ML estimates for known or invented materials (not first-principles results):

With ML-r²SCAN, we obtain for Ba2ZrTl2Sb2S8 (space group C2/m) an electronic permittivity of 8.5.

Calculations on a (010) slab of SnCuW2 (space group Pmm2, no. 25) with ML-r²SCAN yield a work function of 4.59 eV.

Calculations on Ta3V on amorphous ZrO2 with ML-r²SCAN (remark: a learned potential made the glass; this method failed a lab check) yield an effective work function of 3.92 eV.

With ML-r²SCAN+rVV10, we obtain for In4MnZnSe8 (space group P-4, no. 81) a hole mass of 1.76 m_e.

Calculations on InAs0.5P0.5/In0.3125Al0.6875As0.75P0.25 on In0.625Al0.375As(001) with ML-HSE06+SOC (remark: this method failed a lab check) yield an electron barrier from the first layer into the second of 0.71 eV.

Calculations on ErZn12 on β-Ga2O3(100) with ML-r²SCAN yield an interface energy of -0.95 J/m².

Calculations on PtCs2F4 (space group I4/mmm, no. 139) with ML-r²SCAN+rVV10 yield a hole mass of 18.0 m_e.

With ML-r²SCAN+rVV10, we obtain for glassy ZnO-SiO₂-SnO₂ (molar ratio 64:23:13) (remark: a learned potential made the glass) a Young's modulus of 93 GPa.

With ML-r²SCAN, we obtain for PtK3 (space group P6_3/mcm, no. 193) a shear modulus of 4.45 GPa.

Calculations on amorphous Ti48Ge38Sc14 oxide with ML-HSE (remark: a learned potential made the glass) yield an estimated gap with tail states of 4.30 eV.

Calculations on a (011) slab of AlYS3 (space group Pnma, no. 62) with ML-r²SCAN+rVV10 yield an ionization potential of 6.46 eV.

Calculations on β-Ga2O3/β-(AlxGa1−x)2O3 (x = 0.125), pseudomorphic on β-Al1.5In0.5O3(001) with an ML model of a dielectric-dependent hybrid+SOC (remark: this method failed a lab check) yield an electron barrier from the first layer into the second of 0.19 eV.

Calculations on Al4In4Cl3F9 (space group P1) with ML-r²SCAN+U+rVV10 yield a shear modulus of 11.5 GPa.

With ML-r²SCAN, we obtain for a (31-1) slab of Cr5Ti (space group C2/m, no. 12) a work function of 4.31 eV.

With ML-r²SCAN+U, we obtain for VSmO3 (space group P2_1/m, no. 11) a formation energy of -3.25 eV per atom.

With ML-r²SCAN, we obtain for Np3PbRb4O12 (space group Im-3m, no. 229) a static dielectric constant of 20.9.